Compound  Space group  Case  Method  Isotopically pure average lattice thermal conductivity at 300 K (r2SCAN, BTE) [W m-1 K-1]
RbAgThSe3  Cmcm  temperature: 300  ML-r2SCAN+rVV10  1.44